Estimates for ideal, clean interfaces

Within surrogate r2SCAN+rVV10, C2/m CuAl(001) on Fm-3m Xe(100) (remark: this method failed a lab check: work of separation) is found to have an ideal work of separation of 0.2 J/m2.
Yb(111) with a Po(100) overlayer was studied in surrogate r2SCAN+rVV10, where its ideal work of separation equals 1.7 J/m2.
Within surrogate r2SCAN+rVV10, Zr(0001) on top of rutile-type MgF₂(100) (remark: this method failed a lab check: a work of adhesion's change between two substrates) is found to have an ideal work of separation of 0.9 J/m2.
HoHg(100) with a Dy(101̄0) overlayer was studied in surrogate r2SCAN+rVV10, where its ideal work of separation equals 2.4 J/m2.
Sr₂Ta₂O₇(010) with a Ti₃AlN(110) overlayer was studied in surrogate r2SCAN+rVV10 (remark: this method failed a lab check: work of separation), where its ideal work of separation equals 2.8 J/m2.
VFeSb(110) with a cubic SrZrO₃(110) overlayer was studied in surrogate r2SCAN+rVV10, where its ideal work of separation equals 2 J/m2.
Within surrogate r2SCAN+rVV10, TiTe₂(0001) with an Ag₃Sn(100) overlayer is found to have an ideal work of separation of 0.7 J/m2.
LaH₂(110) with a Be(0001) overlayer was studied in surrogate r2SCAN+rVV10, where its ideal work of separation equals 1.7 J/m2.
Y₅Si₃(0001) with a Ti₃O(0001) overlayer was studied in surrogate r2SCAN+rVV10, where its ideal work of separation equals 3.1 J/m2.
Within surrogate r2SCAN+rVV10, Zn₂SnO₄(010) [spinel (110)] with a Ti₃InN(110) overlayer (remark: this method failed a lab check: work of separation) is found to have an ideal work of separation of 5.2 J/m2.
CoAl(110) with a MgB₂(101̄1) overlayer was studied in surrogate r2SCAN+rVV10, where its ideal work of separation equals 2.9 J/m2.
Within surrogate r2SCAN+rVV10, ZnV₂O₆(001) with a MgSiN₂(100) overlayer is found to have an ideal work of separation of 2 J/m2.
Within surrogate r2SCAN+rVV10, P63/mmc Sr(10-10) on Fm-3m HfC(100) is found to have an ideal work of separation of 1.3 J/m2.
CoSn₂(100) with a Ni(111) overlayer was studied in surrogate r2SCAN+rVV10, where its ideal work of separation equals 2.4 J/m2.
Within surrogate r2SCAN+rVV10, LaMg₃(111) with an Ac(111) overlayer is found to have an ideal work of separation of 1.6 J/m2.
Within surrogate r2SCAN+rVV10, monoclinic Ga₂O₃(100) with a MnO₂(110) overlayer is found to have an ideal work of separation of 0.9 J/m2.